Machine-learning estimates, not calculations

{"compound": "ThRh3(100) [Pm-3m] deposited on NbN(100) [Fm-3m]", "method": "surrogate r2SCAN+rVV10", "work of separation per unit area [J m-2]": 3.61}
{"compound": "Ba2ZrS4(001) [I4/mmm] deposited on NaCl(100) [Fm-3m]", "method": "surrogate r2SCAN+rVV10", "work of separation per unit area [J m-2]": 0.33}
{"compound": "TiGa3(001) [I4/mmm] deposited on Cu3Ge(100) [Pmmn]", "method": "surrogate r2SCAN+rVV10", "work of separation per unit area [J m-2]": 2.69}
{"compound": "Li2AgSb(110) [F-43m] deposited on GdNbO4(110) [C2/c]", "method": "surrogate r2SCAN+rVV10", "work of separation per unit area [J m-2]": 0.98}
{"compound": "interface between Ba(110) and WSi2(001)", "method": "surrogate r2SCAN+rVV10", "remark": "this method has passed no lab check, and failed one on pairs that react", "interface separation energy [J m-2]": 2.32}
{"compound": "interface between Ta(110) and polar orthorhombic hafnia-type HfO2(100)", "method": "surrogate r2SCAN+rVV10", "remark": "this method failed a lab check: a work of adhesion's change between two substrates", "interface separation energy [J m-2]": 2.53}
{"compound": "Nb6C5(021) [C2/m] deposited on WC(10-11) [P-6m2]", "method": "surrogate r2SCAN+rVV10", "work of separation per unit area [J m-2]": 3.63}
{"compound": "Pd4S(110) [P-42_1c] deposited on NbAu2(10-10) [P6/mmm]", "method": "surrogate r2SCAN+rVV10", "work of separation per unit area [J m-2]": 5.17}
{"compound": "Dy2O3(110) [Ia-3] deposited on Cu3TaS4(110) [P-43m]", "method": "surrogate r2SCAN+rVV10", "work of separation per unit area [J m-2]": 1.02}
{"compound": "ZnSiO3(110) [C2/c] deposited on CdS(11-20) [P6_3mc]", "method": "surrogate r2SCAN+rVV10", "work of separation per unit area [J m-2]": 0.63}
{"compound": "SrIn2O4(001) [Pnma] deposited on Rb2O(100) [Fm-3m]", "method": "surrogate r2SCAN+rVV10", "work of separation per unit area [J m-2]": 0.8}
{"compound": "Pd4Se(100) [P-42_1c] deposited on NbAs(001) [I4_1md]", "method": "surrogate r2SCAN+rVV10", "work of separation per unit area [J m-2]": 4.38}
{"compound": "LaSn3(110) [Pm-3m] deposited on SrPd2(111) [Fd-3m]", "method": "surrogate r2SCAN+rVV10", "work of separation per unit area [J m-2]": 2.06}
{"compound": "Nb3Ge(110) [Pm-3n] deposited on RbTmO2(10-14) [R-3m]", "method": "surrogate r2SCAN+rVV10", "remark": "this method failed a lab check: work of separation", "work of separation per unit area [J m-2]": 1.73}
{"compound": "Ga2Se3(010) [Cc] deposited on CuGaSe2(110) [I-42d]", "method": "surrogate r2SCAN+rVV10", "work of separation per unit area [J m-2]": 1.11}
{"compound": "Pm-3m TmIn3(100) on Fm-3m TaN(100)", "method": "surrogate r2SCAN+rVV10", "work of separation per unit area [J m-2]": 2.09}